About these data: all values are estimated by a machine-learned model of the named method and are neither calculated nor measured. Some random noise has been added.

As for a pair of adjacent defects in monolayer WSe2 comprising the O adatom and one Li atom adsorbed on the sheet, the binding energy (neutral pair relative to its separate neutral parts, positive if bound) with surrogate HSE06 comes out at 1.6 eV.
Within the surrogate HSE06 approximation, the binding energy for the C-on-S substitution and the Ru_W substitutional defect in adjacent positions in the monolayer WS2 lattice (remark: all defects neutral) takes the value about 1.1 eV.
Turning to a single Hf atom replacing Ti and Cl at a site normally held by O on neighbouring sites in TiO2 (I41/amd) (remark: all defects neutral), the surrogate HSE06 pair binding energy amounts to 1.2 eV.
Turning to an extra C atom between lattice sites directly beside one Cu atom in an interstitial position in bixbyite In2O3, the surrogate HSE06 binding energy (drop in energy from two distant neutral defects to one neutral pair) amounts to 0.7 eV.
Note on Mg at a site normally held by Ge as a nearest neighbour of an interstitial Cu atom in rutile GeO2: neutral binding energy (referenced to the two isolated neutral defects, positive if pairing is favoured) with surrogate HSE06 is about 4.7 eV.
Based on surrogate HSE06, the neutral-state binding energy for the nearest-neighbour configuration of Pd at a site normally held by Al and C substituting for O in θ-Al2O3 is estimated at about 1.2 eV.
Surrogate HSE06 | fluorite CeO2 containing the Ag_i defect and interstitial Ni as nearest neighbours (remark: all defects neutral) | defect-defect binding energy | about 0.8 eV
Method: surrogate HSE06; property: binding energy (drop in energy from two distant neutral defects to one neutral pair); structure: an added Ru atom on top of the layer trapped at a vacancy on the Mo sublattice in monolayer MoS2; value: about 6.00 eV.
Method: surrogate HSE06; property: defect binding energy (pair and separate parts all uncharged, positive means bound); structure: the Nb interstitial and one vanadium atom in an interstitial position side by side in bixbyite Y2O3; value: about 1.3 eV.
